crystal	space group	functional	result
Fe<sub>4</sub>S	P-42<sub>1</sub>c	ML-r2SCAN	DOS(E<sub>F</sub>) (with SOC) 0.53 per eV per atom
ZrCrIr<sub>2</sub>	P4/mmm	ML-r2SCAN	minimum plasma frequency 3.4 eV
SmEr<sub>3</sub>S<sub>6</sub>	P2<sub>1</sub>/m	ML-r2SCAN	F<sub>vib</sub>(100 K) 30 meV atom⁻¹
BaDyAl<sub>3</sub>O<sub>8</sub>	Pnma	ML-r2SCAN+U	v<sub>t</sub> 3.5 km/s
PtTaLa<sub>2</sub>	Pmc2<sub>1</sub>	ML-r2SCAN	atomization energy per atom 5.9 eV per atom
Sr<sub>2</sub>Sn<sub>3</sub>O<sub>8</sub>	P6<sub>3</sub>mc	ML-r2SCAN+U shifted to the HSE06 gap	Δn at 589 nm 0.05
AlSn2Bi	P-1	ML-r2SCAN+rVV10	interband ε<sub>2</sub> at 1 eV 52
Ba2SrLi3O6	P4/mmm	ML-r2SCAN	hyperbolic bandwidth 0.15 eV